Surrogate-model predictions

Calculations on Ag on Si's site next to interstitial vanadium (V, which isn't a vacancy) in diamond cubic Si (space group Fd-3m) with surrogate HSE06 yield a complex binding energy (positive means attraction) for neutral pair from neutral constituents of 2.04 eV. Calculations on a nearest-neighbor pair of Zn substituting for Y and Si replacing an Y atom in bixbyite Y2O3 with ML-HSE06 yield a binding energy with the Fermi level at the conduction band's bottom of 0.03 eV. With ML-estimated HSE06, we obtain for a single Sn atom replacing Ge and the Si_Ge substitutional defect side by side in germanium a binding energy, neutral complex from neutral partners of 0.01 eV. Calculations on the La_In-Se_P pair in zinc-blende InP with surrogate HSE06 yield a charge-neutral pair binding energy of 0.08 eV. With estimated HSE06, we obtain for the Al_Ga substitutional defect adjacent to a single K interstitial in hexagonal GaN a binding energy of the neutral pair of 0.05 eV. With surrogate HSE06, we obtain for a complex of a vacancy on the Si site and a Cl_i interstitial in 3C-SiC an equilibrium binding energy at the conduction band's bottom of 3.8 eV. With surrogate HSE06, we obtain for yttrium on the boron site next to a zirconium atom occupying a boron site in cubic BN a defect-pair binding energy for Y_B(0) + Zr_B(0) → Y_B–Zr_B(0) of 0.66 eV. Calculations on S substituting for O in the first coordination shell of B occupying one Ga site in β-Ga2O3 with ML-predicted HSE06 yield a binding energy at E_F = the conduction band's bottom of 0.69 eV. Calculations on the 1NN complex of substitutional B on the Si site with Nb at a site normally held by Hf in HfSiO4 (space group I41/amd) with ML-HSE06 yield a binding energy at E_F = mid-gap of 0.63 eV. With surrogate HSE06, we obtain for Al on Hf's site next to Be on Hf's site in polar orthorhombic HfO2 a binding energy (positive if they attract) (between neutral defects) of 1.45 eV. Calculations on one Se atom in place of a host O atom as a nearest neighbour of the Be interstitial in Hf0.5Zr0.5O2 in hafnia's polar orthorhombic form, with Hf and Zr in alternate (001) planes with ML-predicted HSE06 yield an energy released by the reaction Se_O(0) + Be_i(0) → Se_O–Be_i(0) of 0.51 eV. Calculations on the nearest-neighbour configuration of Fe at a site normally held by In and substitutional I on the O site in bixbyite In2O3 with ML-predicted HSE06 yield an energy gain upon Fe_In(0) + I_O(+1) → Fe_In–I_O(+1) of 0.48 eV. Calculations on interstitial F directly beside a single C interstitial in diamond with ML-predicted HSE06 yield an association energy for C_i(-1) + F_i(-1) → C_i–F_i(-2) of 0.7 eV. With ML-HSE06, we obtain for substitutional As on the N site and B occupying one Al site side by side in wurtzite AlN (space group P63mc) a pair binding energy (As_N(+1) + B_Al(0) → As_N–B_Al(+1)) of 1.4 eV. With ML-estimated HSE06, we obtain for the V_La-Cu_i complex in hexagonal La2O3 a binding energy (positive if they attract) (v_La(-1) + Cu_i(+2) → v_La–Cu_i(+1)) of 1.86 eV. With estimated HSE06, we obtain for a nearest-neighbor pair of an extra, interstitial F atom and O in place of one As atom in zinc-blende GaAs a neutral-state association energy of 2.27 eV.